Calculated results with some random noise added

α-Al2O3, C_Al-Ti_Al pair by approximate HSE06 (remark: C_Al–Ti_Al(0) has rearranged away from the named sites) => ε(+2/0) above the valence band maximum 3.8 eV
hexagonal GaN, Mn-on-Ga substitution and substitutional Be on the Ga site on neighbouring sites by approximate HSE06 => defect-pair binding energy for Be_Ga(-1) + Mn_Ga(+2) → Be_Ga–Mn_Ga(+1) 1.04 eV